compound & symmetry & system & method & remark & result \\
\hline
Mo2TaS2 & P21/m & Mo and Ta on each other's sites, charge: 0 & ML-r2SCAN & - & swap energy ΔE$_{swap}$ for two nearby atoms 1.06 eV \\
Cu$_{2}$In$_{2}$Te$_{3}$S & C2 & H$_{\mathrm{i}}$ defect & an ML model of the study of a defect (r2SCAN+rVV10, against HSE06's band edges) & further charges may be stable & mid-gap defect formation energy in the most favourable chemical-potential limit 1.71 eV \\
InAs/In$_{0.5625}$Ga$_{0.4375}$P on a (110) GaAs substrate & - & - & ML-HSE06 with spin–orbit coupling & this method failed a lab check & E$_{v}$(first layer) - E$_{v}$(second layer) 0.84 eV \\
CaO$_{2}$(001)/PrN(100) stack & - & - & ML-r2SCAN+rVV10 with HSE06 band edges & 4f levels left out & E$_{v}$(film) - E$_{v}$(substrate) -2.45 eV \\
Immm K2PtS2(011) on P4/nmm Bi2OS2(001) & - & - & ML-r2SCAN+rVV10 & this method failed a lab check & work of separation (WoS) 0.40 J/m² \\
Ba$_{2}$LaReO$_{6}$ (110) & Fm$\bar{3}$m & - & ML-RPBE & - & DFT-RPBE adsorption energy E$_{ads}$ of N 0.03 eV \\
β-Al$_{0.75}$Ga$_{1.25}$O$_{3}$/β-Al$_{1.25}$Ga$_{0.75}$O$_{3}$ on a (010) β-AlGaO$_{3}$ substrate & - & - & an ML model of a dielectric-dependent hybrid with spin–orbit coupling & this method failed a lab check & E$_{c}$(second layer) - E$_{c}$(first layer) 0.55 eV \\
W(111)–BiOI monolayer interface & - & - & ML-r2SCAN+rVV10 & - & unrelaxed work of separation W$_{sep}$ 0.90 J/m² \\
Sc$_{2}$MgMn$_{2}$ & P4/mbm & - & ML-r2SCAN & - & B$_{0}$ 56 GPa \\
MgHg15Cd16O32 & C2/m & - & ML-HSE06 & - & predicted bandgap 1.87 eV \\
RbNaHgSe$_{2}$ & P3m1 & - & ML-r2SCAN+rVV10 & - & electron effective mass 0.142 mₑ \\
amorphous Fe73Mg19Si4Mo4 & - & - & ML-r2SCAN & a learned potential made the glass & density 6.20 g/cc \\